formula & symmetry & theory & static dielectric constant \\
\hline
Nb₂Dy₄SeO₁₀ & P4₁, #76 & ML-r2SCAN and HSE06 & 21.0 \\
CaZrB₂O₆ & R3̄, #148 & ML-r²SCAN & 11.7 \\